Estimates for ideal, clean interfaces

With ML-estimated r2SCAN+rVV10, we obtain for α-W (111) on ZrSi₂ (010) a work of separation of 4.99 J m⁻².
Calculations on PrHg (100) on ScAl₃ (100) with ML-estimated r2SCAN+rVV10 yield a work of separation of 2.14 J m⁻².
With ML-estimated r2SCAN+rVV10, we obtain for RbHoSe₂ (101̄4) on cubic ZnS (110) a work of separation of 0.39 J m⁻².
With ML-estimated r2SCAN+rVV10, we obtain for Pm-3n W(100) on I-42d SiO2(110) (remark: this method failed a lab check: work of separation) a work of separation of 2.98 J m⁻².
With ML-estimated r2SCAN+rVV10, we obtain for FeNi₃ (111) on NbGe₂ (0001) a work of separation of 3.86 J m⁻².
With ML-estimated r2SCAN+rVV10, we obtain for Pm-3m LuMg(100) on Fm-3m CoSi2(110) a work of separation of 3.64 J m⁻².
Calculations on KCl (001) (rock salt type) with an Al (001) overlayer with ML-estimated r2SCAN+rVV10 (remark: this method failed a lab check: a work of adhesion's change between two substrates) yield a work of separation of 0.27 J m⁻².
With ML-estimated r2SCAN+rVV10, we obtain for Pm-3m Ni3Si(100) on P4/nmm BaHI(001) (remark: this method failed a lab check: work of separation) a work of separation of 0.92 J m⁻².